In place of calculations or measurements, all entries below give a machine-learned model's estimate of what the named method would yield. Some random noise has been added.

If ML-predicted r2SCAN+rVV10 is used for the Pd(111)/monoclinic tungsten trioxide-type WO<sub>3</sub>(010) interface after the addition of chlorine at 0.59 monolayer coverage (remark: this method failed a lab check: a work of adhesion's change between two substrates), the resulting film-substrate work of separation (including relaxation, with the impurity remaining on the surface where it is more stable) is about 0.5 J m⁻².
Going by ML-predicted r2SCAN, the segregation energy (energy change on moving the dopant from inside the semiconductor to its most stable interface site) for interstitial oxygen where ErAs meets Si(001) (remark: an idealized interface) should be -1.28 eV.
In the case of an interface between CuAl and SiGe(110) containing antimony occupying one Si site (remark: an idealized interface), the segregation energy (final minus initial energy as the dopant leaves the semiconductor interior for the best interface site) from ML-predicted r2SCAN is about -1.10 eV.
This section concerns a complex of an interstitial gold atom and an interstitial hydrogen atom in bromellite (beryllium monoxide), whose binding energy E<sub>b</sub> (neutral pair from neutral constituents, positive means attraction) in ML-predicted HSE06 is about 4.08 eV.
The ML-predicted r2SCAN functional places the relaxed separation work for Ti(0001) on niobium monoxide-type NbO(110) with 8.0 atoms of sulfur per square nanometre trapped beneath the film (remark: not checked against measurements) at about 2.3 J m⁻².
For Cu(001) bonded to α-MoB-type MoB(112) with 9.1 atoms/nm² of chlorine in between (remark: this method has passed no lab check, and failed one on pairs that react), ML-predicted r2SCAN+rVV10 gives the relaxed separation energy per unit area as 1.3 J m⁻².
The predicted segregation energy per dopant atom for one sodium atom in an interstitial position at the plane of contact between Hf<sub>3</sub>Si<sub>2</sub> (U3Si2 type) and Si(001) (remark: an idealized interface), using ML-predicted r2SCAN, is about -1.1 eV.
The best-site segregation energy (interface minus semiconductor interior) obtained with ML-predicted r2SCAN for substitutional aluminum on the Si site where ZrGe<sub>2</sub> meets SiGe(110) (remark: an idealized interface) is about -0.07 eV.
Entry for In(101) on aluminium diboride-type MgB<sub>2</sub>(10-11) with 3.0 atoms of hydrogen per square nanometre between them (remark: this method has passed no lab check, and failed one on pairs that react): ML-predicted r2SCAN+rVV10 interfacial work of separation (both surfaces relaxed, impurity retained by the one that binds it more strongly) = about 1.1 J m⁻².
